crystal; symmetry; functional; remark; result
Fm-3m Mg2Si(110) on P3221 SiO2(01-11); -; ML-r2SCAN+rVV10; this method failed a lab check; ideal work of separation 1.7 J m⁻²
Cs4B6P5Se6; R3; ML-HSE06; -; formation enthalpy -0.6 eV atom⁻¹
HgCd9Sc2Mg12; I4/mmm; ML-r2SCAN; -; formation enthalpy -0.2 eV atom⁻¹
interface between zirconium diboride and germanium (110); -; ML-r2SCAN; -; interface energy E_int 1.6 J m⁻²